- crystalline Ta3MoN4 on amorphous HfO2: ML-r²SCAN (remark: a learned potential made the glass) W$_{sep}$ (unrelaxed) 1.33 J/m²
- Nb3Tl on amorphous HfO2: ML-r²SCAN (remark: a learned potential made the glass) W$_{sep}$ (unrelaxed) 1.31 J/m²
- largely disordered AlMo/a-HfO$_{2}$ interface, with 4.5 interfacial O atoms per nm²: ML-r²SCAN (remark: a learned potential made the glass) W$_{sep}$ (unrelaxed) 3.08 J/m²
- Si3Ni on amorphous HfO2 with 7 O/nm² between them: ML-r²SCAN (remark: a learned potential made the glass) W$_{sep}$ (unrelaxed) 3.04 J/m²
- AuCo on amorphous HfO2 with 2 O/nm² between them: ML-r²SCAN (remark: a learned potential made the glass) W$_{sep}$ (unrelaxed) 1.74 J/m²
- crystalline Ru$_{3}$Zr/a-Al$_{2}$O$_{3}$ interface, with 4.5 interfacial O atoms per nm²: ML-r²SCAN (remark: a learned potential made the glass) W$_{sep}$ (unrelaxed) 2.95 J/m²
- crystalline Mo3HfN4 on amorphous Al2O3: ML-r²SCAN (remark: a learned potential made the glass) W$_{sep}$ (unrelaxed) 1.67 J/m²
- Be$_{3}$Pt/a-HfO$_{2}$ interface, with 4.5 interfacial O atoms per nm²: ML-r²SCAN (remark: a learned potential made the glass) W$_{sep}$ (unrelaxed) 4.06 J/m²
- crystalline NbRe/a-ZrO$_{2}$ interface, with 4.5 interfacial O atoms per nm²: ML-r²SCAN (remark: a learned potential made the glass) W$_{sep}$ (unrelaxed) 3.43 J/m²
- Al3Au on amorphous Al2O3: ML-r²SCAN (remark: a learned potential made the glass) W$_{sep}$ (unrelaxed) 1.76 J/m²
- W$_{3}$Tc/a-ZrO$_{2}$ interface, with 2 interfacial O atoms per nm²: ML-r²SCAN (remark: a learned potential made the glass) W$_{sep}$ (unrelaxed) 3.30 J/m²
- largely disordered BeIr/a-HfO$_{2}$ interface: ML-r²SCAN (remark: a learned potential made the glass) W$_{sep}$ (unrelaxed) 3.10 J/m²
- crystalline Zr$_{3}$WC$_{4}$/a-HfSiO$_{4}$ interface, with 2 interfacial O atoms per nm²: ML-r²SCAN (remark: a learned potential made the glass) W$_{sep}$ (unrelaxed) 2.16 J/m²
- crystalline Hf$_{3}$WC$_{4}$/a-HfO$_{2}$ interface: ML-r²SCAN (remark: a learned potential made the glass) W$_{sep}$ (unrelaxed) 2.05 J/m²
- La3Zr on amorphous HfO2: ML-r²SCAN (remark: a learned potential made the glass) W$_{sep}$ (unrelaxed) 3.18 J/m²
- AuGa/a-SiO$_{2}$ interface: ML-r²SCAN (remark: a learned potential made the glass) W$_{sep}$ (unrelaxed) 0.15 J/m²
- crystalline TiCaN$_{2}$/a-HfO$_{2}$ interface, with 2 interfacial O atoms per nm²: ML-r²SCAN (remark: a learned potential made the glass) W$_{sep}$ (unrelaxed) 3.71 J/m²
- Bi$_{3}$Zr/a-Al$_{2}$O$_{3}$ interface, with 2 interfacial O atoms per nm²: ML-r²SCAN (remark: a learned potential made the glass) W$_{sep}$ (unrelaxed) 1.43 J/m²
- ReTi/a-HfO$_{2}$ interface, with 7 interfacial O atoms per nm²: ML-r²SCAN (remark: a learned potential made the glass) W$_{sep}$ (unrelaxed) 3.81 J/m²
- crystalline Nb3Ta on amorphous ZrO2 with 7 O/nm² between them: ML-r²SCAN (remark: a learned potential made the glass) W$_{sep}$ (unrelaxed) 2.75 J/m²
- crystalline NbW/a-HfO$_{2}$ interface: ML-r²SCAN (remark: a learned potential made the glass) W$_{sep}$ (unrelaxed) 3.01 J/m²
- crystalline Lu on amorphous HfO2: ML-r²SCAN (remark: a learned potential made the glass) W$_{sep}$ (unrelaxed) 4.74 J/m²
- NbTa on amorphous Al2O3 with 2 O/nm² between them: ML-r²SCAN (remark: a learned potential made the glass) W$_{sep}$ (unrelaxed) 2.73 J/m²
- crystalline RuTi/a-ZrO$_{2}$ interface: ML-r²SCAN (remark: a learned potential made the glass) W$_{sep}$ (unrelaxed) 3.98 J/m²